Q: What does ML-r2SCAN give for Sr2RhZn2 (space group C2/m)?
A: The ε2^inter(0.5 eV) is 59.